# Learned estimates of DFT results for possibly hypothetical materials

When the cubic LiBr (100)/chalcopyrite AgGaTe2 (110) interface is calculated with ML-r2SCAN+rVV10 (remark: this method failed a lab check), the work of separation is 0.19 J/m².